At the ML-r²SCAN level, glassy Si₀.₅₆Y₀.₃₇Ti₀.₀₇O₁.₄₁₂N₀.₂₆₉ (remark: a learned potential made the glass) shows an energy of formation per atom of -2.9 eV atom⁻¹.
According to ML-r2SCAN+D3, glassy Ga₆Ta₃Sb₂₃S₆₈ (remark: a learned potential made the glass) has an energy of formation per atom of -0.2 eV atom⁻¹.
At the ML-r2SCAN+D3 level, amorphous Sb39Ga6Ge8Se47 (remark: a learned potential made the glass) shows an energy of formation per atom of -0.2 eV atom⁻¹.
At the ML-r²SCAN level, glassy 54.3TeO₂-37MgO-8.7Sc₂O₃ (mol%) (remark: a learned potential made the glass) shows an energy of formation per atom of -2.2 eV atom⁻¹.
According to ML-r2SCAN+D3, amorphous As42Ge19Si10S24Se5 (remark: a learned potential made the glass) has an energy of formation per atom of -0.1 eV atom⁻¹.
According to ML-r²SCAN, glassy Ga₀.₇₉Ta₀.₂₁O₁.₀₆N₀.₄₃₃ (remark: a learned potential made the glass) has an energy of formation per atom of -1.9 eV atom⁻¹.
At the ML-r²SCAN level, glassy La₀.₆₃Si₀.₃₃Ti₀.₀₄O₁.₂₈₉N₀.₂₆₄ (remark: a learned potential made the glass) shows an energy of formation per atom of -3.1 eV atom⁻¹.
According to ML-r2SCAN+D3, glassy Ge₂₇Sb₁₅Te₅₈ (remark: a learned potential made the glass) has an energy of formation per atom of 0.0 eV atom⁻¹.
At the ML-r²SCAN level, glassy Y₀.₅₂Si₀.₄₈O₁.₀₇₉N₀.₄₄₁ (remark: a learned potential made the glass) shows an energy of formation per atom of -2.8 eV atom⁻¹.
At the ML-r²SCAN level, amorphous Si75Al15Y6La4 oxide (remark: a learned potential made the glass) shows an energy of formation per atom of -3.0 eV atom⁻¹.
According to ML-r²SCAN, amorphous La50Si36Al14 oxide (remark: a learned potential made the glass) has an energy of formation per atom of -3.4 eV atom⁻¹.
According to ML-r²SCAN, glassy Si₀.₅₃Sc₀.₃₁Ta₀.₁₆O₁.₀₆₅N₀.₅₇₃ (remark: a learned potential made the glass) has an energy of formation per atom of -2.4 eV atom⁻¹.
According to ML-r2SCAN+D3, glassy Ga₄Ge₁₆Se₈₀ (remark: a learned potential made the glass) has an energy of formation per atom of -0.1 eV atom⁻¹.
According to ML-r2SCAN+D3, glassy Si₇As₄₉Te₁₈Se₂₆ (remark: a learned potential made the glass) has an energy of formation per atom of 0.0 eV atom⁻¹.
According to ML-r2SCAN+D3, glassy As₃₁Te₁₆Se₄₁S₁₂ (remark: a learned potential made the glass) has an energy of formation per atom of 0.0 eV atom⁻¹.
At the ML-r²SCAN level, glassy 41.8Y₂O₃-42.6SiO₂-15.6MgO (mol%) (remark: a learned potential made the glass) shows an energy of formation per atom of -3.5 eV atom⁻¹.
According to ML-r2SCAN+D3, amorphous Sc16Ge9S75 (remark: a learned potential made the glass) has an energy of formation per atom of -0.6 eV atom⁻¹.
According to ML-r²SCAN, glassy 57La₂O₃·43Al₂O₃ (remark: a learned potential made the glass) has an energy of formation per atom of -3.4 eV atom⁻¹.
According to ML-r2SCAN+D3, glassy Ge₃₄As₆S₆₀ (remark: a learned potential made the glass) has an energy of formation per atom of -0.2 eV atom⁻¹.
At the ML-r²SCAN level, glassy Si₀.₅Mg₀.₅O₀.₈₆₃N₀.₄₂₅ (remark: a learned potential made the glass) shows an energy of formation per atom of -2.3 eV atom⁻¹.
At the ML-r2SCAN+D3 level, glassy As₃₁Sb₂₆Te₃₁Se₁₂ (remark: a learned potential made the glass) shows an energy of formation per atom of 0.0 eV atom⁻¹.
At the ML-r²SCAN level, glassy Si₀.₄₁Y₀.₃₅Al₀.₂₄O₁.₂₄N₀.₃₁ (remark: a learned potential made the glass) shows an energy of formation per atom of -2.9 eV atom⁻¹.
According to ML-r²SCAN, glassy Si₀.₇₇Sc₀.₁₆Al₀.₀₇O₁.₄₄₂N₀.₂₉₅ (remark: a learned potential made the glass) has an energy of formation per atom of -2.7 eV atom⁻¹.
At the ML-r2SCAN+D3 level, amorphous As47Ge20Se33 (remark: a learned potential made the glass) shows an energy of formation per atom of 0.0 eV atom⁻¹.
At the ML-r2SCAN+D3 level, glassy Sb₁₁Te₆₂S₂₇ (remark: a learned potential made the glass) shows an energy of formation per atom of 0.0 eV atom⁻¹.
At the ML-r2SCAN+D3 level, glassy Si₁₁Sb₂₁S₆₈ (remark: a learned potential made the glass) shows an energy of formation per atom of -0.3 eV atom⁻¹.
According to ML-r²SCAN, glassy 93TeO₂·7Y₂O₃ (remark: a learned potential made the glass) has an energy of formation per atom of -1.7 eV atom⁻¹.
According to ML-r²SCAN, glassy Si₀.₄₆Y₀.₃₅B₀.₁₉O₀.₉₂N₀.₅₄ (remark: a learned potential made the glass) has an energy of formation per atom of -2.5 eV atom⁻¹.
At the ML-r2SCAN+D3 level, glassy Si₁₆As₃₀S₅₄ (remark: a learned potential made the glass) shows an energy of formation per atom of -0.3 eV atom⁻¹.
At the ML-r2SCAN+D3 level, glassy Si₆Te₂₂Se₇₂ (remark: a learned potential made the glass) shows an energy of formation per atom of 0.0 eV atom⁻¹.
According to ML-r²SCAN, glassy 82SiO₂·18HfO₂ (remark: a learned potential made the glass) has an energy of formation per atom of -3.0 eV atom⁻¹.
At the ML-r²SCAN level, amorphous Ga94Ti6 oxide (remark: a learned potential made the glass) shows an energy of formation per atom of -2.3 eV atom⁻¹.